S4 V1 Y1 (space group P1̄, No. 2); ML-hybrid DFT (HSE06); estimated electronic band gap 2.2 eV
B16 Be1 Ni7 O48 Sn8 (space group R3̄, No. 148); ML-hybrid DFT (HSE06); estimated electronic band gap 5.1 eV
Bi7 In3 Li2 Rh3 (space group C2/c, No. 15); ML-hybrid DFT (HSE06); estimated electronic band gap 0.0 eV
F15 Ge1 K4 Mg1 Sc1 Ta2 (space group P2₁, No. 4); ML-hybrid DFT (HSE06); estimated electronic band gap 2.7 eV